Neural-network predictions:

Cu<sub>2</sub>MgSiS<sub>4</sub>(010) grown on InSb(110)
functional: ML-r2SCAN+rVV10 with HSE06 band edges
valence offset (film less substrate): -1.18 eV

C<sub>9</sub>H<sub>13</sub>N<sub>5</sub>O<sub>6</sub> (space group P-1, no. 2)
functional: ML-r2SCAN+rVV10 and HSE06
static permittivity: 4.32

crystalline VZrC<sub>2</sub>/a-ZrO<sub>2</sub> interface
functional: ML-r2SCAN meta-GGA
remark: a learned potential made the glass
unrelaxed work of separation: 1.83 J/m²

Sr<sub>2</sub>In<sub>2</sub>O<sub>5</sub> (space group Ima2, no. 46), La at the Sr position
functional: ML-HSE06 hybrid DFT
remark: further charges may be stable
transition level above valence band (+1/0): 2.32 eV

SrO(001)–Cu(111) interface
functional: ML-r2SCAN+rVV10
remark: this method failed a lab check
work of separation: 0.86 J/m²

glassy Ti–Al–Se (38 at.% Ti, 37 at.% Al and 25 at.% Se)
functional: ML-r2SCAN+rVV10
remark: a learned potential made the glass
density: 4.02 g/cm³

CdGa4P4S (space group R3m), N on S's site, in the growth that favours it most
functional: ML-r2SCAN with HSE06 band edges
remark: further charges may be stable
formation energy with Fermi level in mid gap: 1.21 eV

ordered Ga<sub>0.75</sub>In<sub>0.25</sub>N (space group Pm, no. 6), antisite N on the Ga sublattice
functional: ML-r2SCAN with HSE06 band edges
remark: further charges may be stable
transition level above valence band (0/-1): 1.93 eV

ordered Zr<sub>1.5</sub>Ti<sub>0.5</sub>PtAs (space group P-3m1, no. 164)
functional: ML-r2SCAN meta-GGA
estimated band gap: 0.00 eV

amorphous Co70Al30 oxynitride with 50% N
functional: ML-r2SCAN+rVV10
remark: a learned potential made the glass
Young's modulus: 131 GPa

O in Rh at 600 K
functional: ML-r2SCAN meta-GGA
free energy of segregation to grain boundaries: -1.18 eV

amorphous Ga0.9B0.1N1 on GaN
functional: ML-r2SCAN with hybrid band edges
remark: a learned potential made the glass; this method failed a lab check
electron barrier: 0.37 eV